Surrogate-model predictions

## monoclinic HfO2, phosphorus at an oxygen site beside aluminum in place of one hafnium atom
ML-HSE06 results
remark: shallow levels aren't counted
+6/+4 ionization level above the VBM: 1.21 eV